| formula | theory | remark | work of separation W_sep [J/m²] |
|---|---|---|---|
| Fm-3m niobium nitride (100) on top of Pa-3 platinum diarsenide (110) | ML-r²SCAN+rVV10 | this method failed a lab check | 1.70 |
| I4/mcm Hf₂Ge(112) on top of Pm-3m TbMg(100) | ML-r²SCAN+rVV10 | this method failed a lab check | 2.81 |
| P-3m1 SnSe2(0001) on I-43d Bi4Si3O12(110) | ML-r²SCAN+rVV10 | this method failed a lab check | 0.21 |
| P6₃/mmc nickel arsenide (10-10) on top of Cmcm V₃Ge₄(001) | ML-r²SCAN+rVV10 | this method failed a lab check | 2.08 |
| Fm-3m dysprosium dihydride (111) on top of P2₁/c arsenic triselenide (010) | ML-r²SCAN+rVV10 | this method failed a lab check | 1.36 |
| P4₁2₁2 tellurium dioxide (101) on top of Pm-3m lanthanum hexaboride (111) | ML-r²SCAN+rVV10 | this method failed a lab check | 1.24 |
| Pm-3m ErMg(100) on F-43m ZnTe(100) | ML-r²SCAN+rVV10 | this method failed a lab check | 2.18 |
| I4₁/a strontium tungstate (001) on top of I-42d silica(001) | ML-r²SCAN+rVV10 | this method failed a lab check | 2.04 |
| P63/mmc Mg(0001) on P-3m1 SnS2(0001) | ML-r²SCAN+rVV10 | this method failed a lab check | 2.75 |
| C2/m niobium diantimonide (001) on top of C2/m gallium oxide (100) | ML-r²SCAN+rVV10 | this method failed a lab check | 1.32 |
| Pm-3m FeCo(110) on top of C2/m HgCdO₂(100) | ML-r²SCAN+rVV10 | this method failed a lab check | 2.23 |
| Pnma SrNbO₃(010) on top of Im-3m niobium(110) | ML-r²SCAN+rVV10 | this method failed a lab check | 2.71 |
| P6/mmm aluminum diboride (10-12) on top of F-43m indium phosphide (110) | ML-r²SCAN+rVV10 | this method failed a lab check | 1.30 |
| Cmcm potassium cuprate(III) (110) on top of Pmc2₁ AlInN₂(010) [wurtzite (10-10)], fit 2 | ML-r²SCAN+rVV10 | this method failed a lab check | 0.87 |
| P6₃/mmc AuSn(0001) on top of I-42m Cu₂CdSnTe₄(101) | ML-r²SCAN+rVV10 | this method failed a lab check | 1.11 |
| F-43m indium phosphide (110) on top of I4/mmm K₂HgO₂(001) | ML-r²SCAN+rVV10 | this method failed a lab check | 0.18 |
| P-3m1 SrZn₂As₂(10-11) on top of P4₂/mnm titanium dioxide (100) | ML-r²SCAN+rVV10 | this method failed a lab check | 0.54 |
| Cmcm ScGe2(001) on R-3m B(10-11) | ML-r²SCAN+rVV10 | this method failed a lab check | 2.85 |
| P6₃/mmc ruthenium(0001) on top of Pm-3m LaPb₃(110) | ML-r²SCAN+rVV10 | this method failed a lab check | 2.66 |
| Fd-3m LaPt2(110) on F-43m GaN(110) | ML-r²SCAN+rVV10 | this method failed a lab check | 2.23 |
| Cmc2₁ Bi₂GeO₅(100) on top of Pn-3m cuprous oxide (110) | ML-r²SCAN+rVV10 | this method failed a lab check | 1.22 |
| I4/mcm dinickel boride (101) on top of Pnma Ca₃SiO(110) | ML-r²SCAN+rVV10 | this method failed a lab check | 2.33 |
| Fm-3m PtIn₂(110) on top of P-62m Pt₂Ge(11-21) | ML-r²SCAN+rVV10 | this method failed a lab check | 2.42 |
| P6/mmm LaCu₂(10-11) on top of Pnma antimony trisulfide (100) | ML-r²SCAN+rVV10 | this method failed a lab check | 1.94 |